Surrogate-model predictions

baddeleyite-type HfO₂, Li–W complex (Liᵢ–W_Hf) by surrogate HSE06 => association energy for W_Hf′ + Liᵢ′ ⇌ (W_Hf–Liᵢ)′′ (positive means attraction) 1.1 eV